Approximate values from a learned model:

BaZrSeS2 in #62, Nb substitutional on Zr / ML-r2SCAN+rVV10 with HSE06 band edges (remark: further charges may be stable) / transition level above valence band (0/-1): 1.44 eV
BiSc7Se12 in #12, Bi vacancy defect / ML-hybrid DFT (HSE06) (remark: further charges may be stable) / transition level above valence band (0/-1): 0.12 eV